Wherever a method is named below, the value is a machine-learned estimate of what it would give, not a calculation or measurement. Some random noise has been added.

The ML-estimated r2SCAN functional places the interface segregation energy (lowest-energy interface site minus semiconductor bulk site) for one Al atom in place of a host Si atom at the buried interface of Eu-covered Si(001) (remark: an idealized interface) at about -1.3 eV.
For Cl at an interstitial site at the plane of contact between ErS and SiGe(110) (remark: an idealized interface), ML-estimated r2SCAN gives the minimum segregation energy (interface minus semiconductor interior, at the most favourable site) as -4.48 eV.
In this work, the segregation energy (best interface site versus semiconductor bulk, negative values favour pile-up) for substitutional Bi on the Si site at the buried interface of PdCu3 (relaxed from COD 5910109)-covered Si(110) (remark: an idealized interface) at the ML-estimated r2SCAN level is -0.9 eV.
In this work, the interface segregation energy (referenced to the dopant inside the semiconductor, negative if the best interface site attracts it) for interstitial Mn at the ZrVSi (relaxed from COD 9008332)/Si(110) interface (remark: an idealized interface) at the ML-estimated r2SCAN level is -2.1 eV.
ML-estimated r2SCAN puts the best-site segregation energy for an interface between Pd2B (relaxed from COD 1511294) and Si(001) containing the Au interstitial (remark: an idealized interface) at -2.0 eV.
Evaluating the interfacial dopant segregation energy for C substituting for Ge placed at the TiSi-on-Ge(111) interface (remark: an idealized interface) with ML-estimated r2SCAN gives -1.10 eV.
When a single P atom replacing Si at the interface that Si(111) forms with Cr (remark: an idealized interface) is treated with ML-estimated r2SCAN, the segregation energy per dopant atom is -1.6 eV.
